ML estimates for materials that may not exist

ML-HSE run on Sr5Ga2Ge3Sb6P4 [C2/m], (20-1) surface, from the bulk band edges finished: IP = 3.96 eV
ML-HSE run on NaSbF6 [R-3, #148], (10-14) slab, from the bulk band edges finished: IP = 11.95 eV
ML-HSE run on Li2GeTeS2 [Imm2], (100) surface, from the bulk band edges finished: IP = 6.00 eV
ML-HSE run on MoF3 [R-3c, #167], (12-32) slab, from the bulk band edges finished: IP = 7.28 eV